Estimates from a network trained on simulations for possibly hypothetical materials:

ML-r2SCAN run on hexagonal CoWNb2As3 (P63mc), (21-30) slab finished: surface energy γ = 1.70 J m⁻²
ML-r2SCAN+rVV10 run on tetragonal CaSb2CSe3Br5 (P4/nmm) finished: E_form = -0.71 eV atom⁻¹
ML-HSE06 run on triclinic SnBeTl2F6 (P1) finished: optical dielectric constant = 3.06
ML-r2SCAN run on tetragonal Fe3YSr2O8 (P4/mmm), (1 0 0) slab finished: valence band maximum below the vacuum level = 4.46 eV
an ML model of a dielectric-dependent hybrid with spin–orbit coupling run on β-Al0.5In0.5GaO3/β-AlIn0.25Ga0.75O3 heterojunction (substrate: β-Al1.5In0.5O3(001)) (remark: this method failed a lab check) finished: electron barrier from β-Al0.5In0.5GaO3 into β-AlIn0.25Ga0.75O3 = 0.57 eV
ML-r2SCAN+rVV10 run on triclinic Pb4MoO10 (P-1), (0 1 0) slab finished: valence band maximum below the vacuum level = 6.27 eV
ML-r2SCAN+rVV10 run on monolayer ZrS2 on ZrSiTe finished: unrelaxed separation energy per unit area = 0.26 J m⁻²
ML-r2SCAN run on rhombohedral CdAl5As3Se4 (R3m) finished: low-frequency dielectric constant = 9.3
ML-r2SCAN+rVV10 run on P-6m2 WC(10-10) on R-3m BaGeF6(01-12) (remark: this method failed a lab check) finished: work of separation = 0.30 J m⁻²
ML-r2SCAN run on tetragonal Ir2CaO6 (P42/mnm), (0 0 1) slab finished: surface energy γ = 1.50 J m⁻²
ML-HSE06 run on Sr2CoTeO6 (P21/c), (10-1) surface, from the bulk band edges finished: valence band maximum below the vacuum level = 6.32 eV
ML-r2SCAN run on monoclinic In16Ti7Mg8GeO48 (C2/c), (1 3 1) slab finished: valence band maximum below the vacuum level = 6.55 eV
ML-r2SCAN run on orthorhombic CrBi2O6 (Aea2) finished: K0 = 59 GPa
ML-r2SCAN+rVV10 run on W-ended W2B (001)–Sc (0001) interface (remark: this method failed a lab check) finished: work of separation = 4.06 J m⁻²
ML-r2SCAN+D3 run on Ga21Te41Se38 glass (remark: a learned potential made the glass) finished: formation energy per atom = -0.22 eV atom⁻¹
ML-r2SCAN+rVV10 with HSE06 band edges run on CuAl2 (110)/CdAs2O6 (10-10) contact (remark: this method failed a lab check) finished: Schottky barrier Φn = 0.05 eV
ML-r2SCAN run on tetragonal MgTi2 (I4/mmm) finished: αV/3 at room temperature = 10.3 ppm/°C
ML-r2SCAN run on AuCu–a-Al2O3 interface (remark: a learned potential made the glass) finished: unrelaxed interfacial separation energy per unit area = 0.79 J m⁻²
ML-r2SCAN run on rhombohedral ZrRh3Ba4O12 (R-3m) finished: K0 = 133 GPa
ML-r2SCAN+rVV10 run on amorphous Ge7As76Te17 (remark: a learned potential made the glass) finished: modulus of elasticity = 27.1 GPa
ML-r2SCAN run on ZrH contact to InGaAs2 (001) finished: areal energy density of the interface = -0.59 J m⁻²
ML-r2SCAN+rVV10 run on Al-ended Ti2AlN (0001)–TiN (001) interface (remark: this method failed a lab check) finished: work of separation = 1.54 J m⁻²
ML-r2SCAN run on orthorhombic Sn3CuLa (Cmcm) finished: estimated VBM–CBM gap = 0.00 eV
ML-r2SCAN with HSE06 band edges run on tetragonal AlZn2CuSe4 (I-42m), N-on-Se substitution (remark: further charges may be stable) finished: trap level Et − Ev (0/−1) = 0.41 eV